Estimates from a network trained on simulations for possibly hypothetical materials (not first-principles results)

formula & space group & functional & E_f [eV per atom] \\
\hline
Ba3Mg2P4 & C2/m, no. 12 & ML-r2SCAN & -1.2 \\
Cu2Ge & P6_3/mmc, no. 194 & ML-r2SCAN & 0.1 \\